Calculated results with some random noise added

An interstitial H atom paired with a vacancy on the B sublattice at nearest-neighbour distance in zinc-blende BAs was studied in approximate HSE06, where its charge transition level (0/-1) below the conduction band minimum equals 1.2 eV.
N on O's site next to a vacancy of O in monoclinic HfO2 (P21/c) was studied in approximate HSE06, where its energy of the 0/-1 transition below the conduction band bottom equals 1.34 eV.
The Hf monovacancy as a nearest neighbour of the Si_Hf substitutional defect in HfSiO4 (I41/amd) was studied in approximate HSE06 (remark: Si_Hf–v_Hf(-4) may not be converged), where its -2/-4 level below the conduction band minimum equals 5.58 eV.
Within approximate HSE06, substitutional P on the Si site and an extra H atom between lattice sites on neighbouring sites in Si2N2O (Cmc21) is found to have a 0/-2 transition level relative to the CBM (downward) of 1.92 eV.
The Hf_Al-V_Al pair in α-Al2O3 was studied in approximate HSE06, where its ε(+1/0) measured down from the conduction band edge equals 6.82 eV.
A complex of O at a site normally held by N and substitutional Ti on the Al site at nearest-neighbour separation in 2H-AlN was studied in approximate HSE06 (remark: at or just beyond a band edge in HSE06), where its transition level below conduction band (-1/-2) equals 0.28 eV.
A complex of C substituting for B and C at a site normally held by B at nearest-neighbour separation in bulk hexagonal BN was studied in approximate HSE06, where its +1/0 thermodynamic level below the CBM equals 1.36 eV.
Within approximate HSE06, an interstitial Na atom in the first coordination shell of Zn at a site normally held by Si in diamond cubic Si is found to have a transition level below conduction band (0/-1) of 0.87 eV.
Te vacancy in zinc-blende ZnTe was studied in approximate HSE06 (remark: v_Te can rearrange into a lower defect), where its depth of the +2/0 level below the CBM equals 1.28 eV.
Al at a Si site next to an extra, interstitial Li atom in alpha-quartz SiO2 (P3221) was studied in approximate HSE06 (remark: some electrons of Al_Si–Li_i(-2) may be the host's own), where its 0/-2 thermodynamic level below the CBM equals 0.11 eV.
Within approximate HSE06, the Al-on-Si substitution with a single Y atom replacing Zr as its nearest neighbour in ZrSiO4 (I41/amd) is found to have a E_C − ε(-1/-2) of 5.51 eV.
Within approximate HSE06, the nearest-neighbour pair of In substituting for Ga and a single Mn atom replacing Ga in wurtzite GaN (P63mc) is found to have a ε(+2/+1) measured down from the conduction band edge of 2.77 eV.